Crystal & Space group & Theory & Hole effective mass m$_h$* [mₑ] \\
\hline
Li$_2$AgRhF$_6$ & R3 & ML-r2SCAN & 14.7 \\